According to an ML model of the study of a defect (r2SCAN+rVV10, against HSE06's band edges), interstitial cobalt (Co<sub>i</sub>) in CdMg<sub>2</sub>Se<sub>3</sub> in Cc (remark: further charges may be stable) has a mid-gap defect formation energy in the most favourable chemical-potential limit of 1.58 eV.
At the ML-r2SCAN+U+rVV10 level, Al1 Cl4 O2 W1 in C2/m shows a compression modulus of 45.7 GPa.
According to ML-r2SCAN+rVV10, C<sub>6</sub>H<sub>7</sub>IO<sub>3</sub> in P2<sub>1</sub> has an electron effective mass of 5.1 m_e.
According to ML-r2SCAN, a VPt<sub>3</sub> contact to InP(001) has an interfacial energy per unit area (γ<sub>int</sub>) of 0.32 J/m2.
At the ML-r2SCAN+rVV10 with HSE06 band edges level, Cr(110) bonded to Y<sub>2</sub>Si<sub>2</sub>O<sub>7</sub>(110) shows a Φ<sub>Bn</sub> of 1.89 eV.
At the ML-r2SCAN+rVV10 level, BrCoSe in Pmmn shows an enthalpy of formation of -0.38 eV atom⁻¹.
According to ML-r2SCAN with HSE06 band edges, Hf5Ga3 on ZnO(10-10) (remark: this method failed a lab check) has a Φ<sub>Bn</sub> of -0.31 eV.
At the ML-r2SCAN level, BePSbSe<sub>2</sub>SiZn<sub>2</sub> in Pmm2 shows a compression modulus of 70 GPa.
According to ML-r2SCAN, a single germanium impurity atom in molybdenum in Im-3m has a solution energy relative to the elemental solute of -0.04 eV.
At the ML-r2SCAN+rVV10 level, Ca<sub>8</sub>O<sub>7</sub> in P4/mmm shows a compression modulus of 104 GPa.
According to ML-r2SCAN, amorphous B48Si42Ge10 oxynitride with 24% N (remark: a learned potential made the glass) has a total dielectric constant (electronic + ionic) of 4.48.
According to ML-r2SCAN, the (111) surface of ZrN in Fm-3m has an electron work function of 3.95 eV.
At the ML-r2SCAN+rVV10 level, V(110) bonded to NiSi(210) (remark: this method failed a lab check) shows a W<sub>sep</sub> of 4.28 J/m2.
According to ML-r2SCAN, CaPdY<sub>4</sub> in P4/mmm has a ħω_p of 2.39 eV.
According to ML-r2SCAN, In<sub>3</sub>Pd<sub>2</sub>Y<sub>2</sub> in C2/m has an enthalpy of formation of -0.76 eV atom⁻¹.
At the ML-r2SCAN+rVV10 with HSE06 band edges level, Os(0001) bonded to PbF<sub>2</sub>(110) shows a Φ<sub>Bn</sub> of 2.54 eV.